# A fitted model's guesses for materials that may not exist (not first-principles results)

We ran ML-r2SCAN+U on HgCr2TiO6 in R3 and found that its log moment slope with log volume is 0.19.
When Rb$_3$MgBr$_5$ in I4/mcm, #140 is calculated with ML-r2SCAN+rVV10, the distance to the next valence band is 0.002 eV.